Rough figures, taken from calculations and perturbed at random

Calculations on tellurium at a substitutional site complexed with platinum at a substitutional site in diamond cubic silicon with approximate HSE yield an E_b (positive means attraction) for Pt_Si^{0} + Te_Si^{+2} ⇌ (Pt_Si–Te_Si)^{+2} of 0.79 eV.

Calculations on chlorine at the oxygen position complexed with carbon at the oxygen position in α-alumina with approximate HSE (remark: C_O–Cl_O(+4) may not be converged; the host may rearrange around C_O–Cl_O(+4)) yield an E_b (positive means attraction) for C_O^{+3} + Cl_O^{+1} ⇌ (C_O–Cl_O)^{+4} of -0.86 eV.